ML estimates.

R-3m YOF(01-12) on R-3m BaNiF6(10-10) was studied in ML-r²SCAN+rVV10 with HSE06 band edges, where its conduction offset (film less substrate) equals 5.2 eV.
FePrH₆ in R3̄m, no. 166 was studied in ML-r²SCAN + spin-orbit coupling, where its valence spin splitting equals 0.0 meV.
BeSb₂ in P2₁/c, no. 14 was studied in ML-r²SCAN + spin-orbit coupling, where its valence spin splitting equals 0.0 meV.
Within ML-r²SCAN+rVV10, ErGaN2 in P-4m2 is found to have a vibrational free energy (50 K) of 65 meV/atom.
Ga₄InNi in Ia3̄, no. 206 was studied in ML-r²SCAN, where its mean field temperature equals 83 K.
Within ML-r²SCAN+rVV10, Cs(100) [Im3̄m] with a TiN(100) [Fm3̄m] overlayer is found to have a contact potential of 0.9 eV.
Within ML-r²SCAN, AuNi₂Mg₆ in Immm, no. 71 is found to have a lowest plasma frequency of 4.0 eV.
CdS(110) [F4̄3m] with a RuSb₂(110) [Pnnm] overlayer was studied in ML-r²SCAN+rVV10, where its interface dipole equals -0.5 eV.
Ag₂ZrBa in P4/mmm, no. 123 was studied in ML-r²SCAN, where its daylight through a 10 nm film equals 37 %.
Ta3AlN in Cmcm was studied in ML-r²SCAN, where its density equals 14 g/cm³.
CuAg₃Fe₂ in P4/mmm, no. 123 was studied in ML-r²SCAN, where its magnetisation equals 0.70 T.
Within ML-r²SCAN shifted to the HSE06 gap, MoInO₄F in C2/m, no. 12 is found to have a birefringence at long wavelengths of 0.04.
Within ML-r²SCAN, Ta3Sb(CrO4)6 in R3 is found to have a largest shear d of 9 pC/N.
Within ML-r²SCAN, Zn₅Y₃ in Cmmm, no. 65 is found to have a states at the Fermi level of 0.66 per eV per atom.
Y₄Si₃S₁₂ in R3c, no. 161 was studied in ML-r²SCAN, where its hole mass (in the ab plane) equals 2.6 m_e.
Cu₃BaO₄ in Cmmm, no. 65 was studied in ML-r²SCAN, where its widest phonon gap equals 14 cm-1.
Ag₂In₂Sc₃Zr₃Mg₂ in Cmmm, no. 65 was studied in ML-r²SCAN, where its sunlight absorbed by an opaque piece equals 42 %.
Co2RuCuN in P4/mmm was studied in ML-r²SCAN, where its transverse sound speed equals 3.3 km/s.
Y2ScRh4Ge3 in P-4m2 was studied in ML-r²SCAN, where its wavelength (dip in reflectance) equals 634 nm.
Within ML-r²SCAN, PtTaSb in P6₃/mmc, no. 194 is found to have an elastic constant (C33) of 240 GPa.
ordered Ga₀.₈Al₀.₂N in P4̄m2, no. 115 was studied in ML-r²SCAN, where its electron density of states mass equals 0.20 m_e.
Within ML-r²SCAN + spin-orbit coupling, Ra2AuInO4 in P4/mmm is found to have a conduction spin splitting coefficient α of 0.000 eV Å.
Within ML-r²SCAN+rVV10, Sc₈Li₇CsO₁₆ in I4̄2d, no. 122 is found to have a hole mass (in the ab plane) of 2.7 m_e.
Within ML-r²SCAN+rVV10, Al(111) [Fm3̄m] with a Ni₂Si(001) [Pnma] overlayer is found to have a contact potential of 0.6 eV.